ML-r2SCAN meta-GGA gives BeAg2Br2F12 (Cm) an electron band mass of 6 mₑ. ML-r²SCAN+rVV10 gives H40C17N4Cl4O10 (P-4) an electron band mass of 6 mₑ. ML-r²SCAN+U+rVV10 gives Ca2CdI6 (R-3) an electron band mass of 0.7 mₑ. ML-r²SCAN+rVV10 gives Rb2Na2PbBr6 (C2/m) an electron band mass of 0.9 mₑ. ML-r²SCAN+U predicts that Na2Dy2TiSiO6(CO3)2 (P-1) has an electron band mass of 12 mₑ. ML-r2SCAN meta-GGA gives KLa(CO3)2 (Cc) an electron band mass of 9 mₑ. ML-HSE06 with spin-orbit coupling where it matters, over all directions gives MgCdS2 (I-42d) an electron band mass of 0.25 mₑ. ML-r²SCAN+rVV10 gives CsKGeH6 (P312) an electron band mass of 0.5 mₑ. ML-r2SCAN meta-GGA predicts that Ca4OF6 (P63mc) has an electron band mass of 0.6 mₑ. ML-r²SCAN+U predicts that LaCu2O4 (Ima2) has an electron band mass of 1.8 mₑ. ML-r²SCAN+rVV10 gives Ga2SiS5 (Pbcm) an electron band mass of 0.5 mₑ. ML-r²SCAN+rVV10 predicts that Lu6BiI10 (P-1) has an electron band mass of 0.8 mₑ. ML-r2SCAN meta-GGA gives Sr8Np2Zn16I4O45 (P21/c) an electron band mass of 22 mₑ. ML-r²SCAN+rVV10 gives BaCaMgSb2 (Cmc21) an electron band mass of 0.3 mₑ. ML-r²SCAN+rVV10 predicts that Na2InP2Te7 (C2/m) has an electron band mass of 0.5 mₑ. ML-r2SCAN meta-GGA predicts that KV4O10F (Cm) has an electron band mass of 2.3 mₑ.